Properties predicted by machine learning for known or invented materials (not first-principles results).

Calculations on SnSe(100) [Pnma] deposited on ZnGa2O4(100) with ML-r2SCAN+rVV10 with HSE06 band edges yield a VBO (film relative to the substrate) of 3.6 eV.